Machine-learning estimates, not calculations

At the ML-r2SCAN+rVV10 level, bcc Ta(100) with a TiSi2(010) (Cmcm) overlayer shows a work of separation of 4.61 J m⁻². At the ML-r2SCAN+rVV10 level, rhombohedral NaYS2(0001) with a cubic Ir(111) overlayer (remark: this method failed a lab check: work of separation) shows a work of separation of 0.63 J m⁻². At the ML-r2SCAN+rVV10 level, tetragonal WB(001) with a B27-TiB(001) overlayer shows a work of separation of 5.37 J m⁻². According to ML-r2SCAN+rVV10, tetragonal YSi2(001) with a tetragonal CrO2(100) overlayer has a work of separation of 2.06 J m⁻². According to ML-r2SCAN+rVV10, CsCl-type ThTe(110) with a tetragonal WSi2(001) overlayer has a work of separation of 2.6 J m⁻². At the ML-r2SCAN+rVV10 level, trigonal Ti2O(01-11) with a tetragonal Pd4S(100) overlayer shows a work of separation of 3.88 J m⁻². According to ML-r2SCAN+rVV10, Fm-3m Co2FeAl(111) on Pnma NiGe(101) has a work of separation of 4.06 J m⁻². At the ML-r2SCAN+rVV10 level, hexagonal CdS(10-10) with a body-centered tetragonal In(110) overlayer (remark: this method failed a lab check: work of separation) shows a work of separation of 0.6 J m⁻². At the ML-r2SCAN+rVV10 level, cubic CaO(100) with a tetragonal Ta3B2(110) overlayer (remark: this method failed a lab check: work of separation) shows a work of separation of 1.49 J m⁻². At the ML-r2SCAN+rVV10 level, I4/mmm Th2N2Te(101) on I-42d AgInSe2(101) shows a work of separation of 0.96 J m⁻². According to ML-r2SCAN+rVV10, Re(0001) deposited on Ta-ended aluminium diboride-type TaB2(0001) (remark: this method has passed no lab check, and failed one on pairs that react) has a work of separation of 5.7 J m⁻². At the ML-r2SCAN+rVV10 level, CuAu(101) on ZrSiO4(101) (zircon structure) (remark: this method failed a lab check: a work of adhesion's change between two substrates) shows a work of separation of 1 J m⁻². At the ML-r2SCAN+rVV10 level, monoclinic BaBiO3(010) with a chalcopyrite CuAlTe2(001) overlayer shows a work of separation of 0.89 J m⁻². At the ML-r2SCAN+rVV10 level, P4/mmm PdHg(101) on Pm-3m TbHg(110) shows a work of separation of 2.21 J m⁻². At the ML-r2SCAN+rVV10 level, CuPd(110) on Ta2C(01−11) (anti-CdI2 structure) (remark: this method has passed no lab check, and failed one on pairs that react) shows a work of separation of 3.77 J m⁻². According to ML-r2SCAN+rVV10, Fm-3m Pd(100) on P21212 Pd7Se4(010) has a work of separation of 2.57 J m⁻². At the ML-r2SCAN+rVV10 level, Pm-3m NiAl(110) on Fm-3m Li2Se(111) (remark: this method failed a lab check: work of separation) shows a work of separation of 0.46 J m⁻². According to ML-r2SCAN+rVV10, Pnma LaScO3(100) on F-43m TiCoSb(110) has a work of separation of 2.26 J m⁻². According to ML-r2SCAN+rVV10, hexagonal Nb2AlC(10-10) with a cubic LuPd(110) overlayer has a work of separation of 2.02 J m⁻². According to ML-r2SCAN+rVV10, orthorhombic LaScO3(100) with a half-Heusler VFeSb(110) overlayer has a work of separation of 2.15 J m⁻². According to ML-r2SCAN+rVV10, tetragonal CoGa3(001) with a B27-TiB(001) overlayer has a work of separation of 4.04 J m⁻². At the ML-r2SCAN+rVV10 level, Im-3m W(111) on Fm-3m TaC(100) shows a work of separation of 3.44 J m⁻². According to ML-r2SCAN+rVV10, cubic LuMg(100) with a L12 ThRh3(100) overlayer has a work of separation of 4.89 J m⁻². At the ML-r2SCAN+rVV10 level, rhombohedral YI3(0001) with a fluorite-type NiSi2(111) overlayer (remark: this method failed a lab check: work of separation) shows a work of separation of 0.31 J m⁻². According to ML-r2SCAN+rVV10, Zr(0001) deposited on Mg-ended cubic perovskite-type KMgF3(001) (remark: this method failed a lab check: a work of adhesion's change between two substrates) has a work of separation of 0.89 J m⁻². At the ML-r2SCAN+rVV10 level, cubic LaMg2(100) with a cubic TiC(100) overlayer shows a work of separation of 2.22 J m⁻². At the ML-r2SCAN+rVV10 level, perovskite NdRhO3(001) with a L21 Co2FeAl(110) overlayer (remark: this method failed a lab check: work of separation) shows a work of separation of 3.07 J m⁻². At the ML-r2SCAN+rVV10 level, fcc Au(100) with a Cu3Au-type PaIr3(100) overlayer shows a work of separation of 3.61 J m⁻². According to ML-r2SCAN+rVV10, rhombohedral Sb2Te2Se(0001) with a cubic LuMg(110) overlayer (remark: this method failed a lab check: work of separation) has a work of separation of 1.64 J m⁻². At the ML-r2SCAN+rVV10 level, Pb(001) deposited on rock salt-type HfN(110) (remark: this method has passed no lab check, and failed one on pairs that react) shows a work of separation of 1.92 J m⁻². According to ML-r2SCAN+rVV10, Fd-3m HfMo2(111) on R-3c GaF3(01-12) (remark: this method failed a lab check: work of separation) has a work of separation of 2.46 J m⁻². According to ML-r2SCAN+rVV10, rhombohedral CdCl2(0001) with a hexagonal TiSe(10-10) overlayer (remark: this method failed a lab check: work of separation) has a work of separation of 0.2 J m⁻².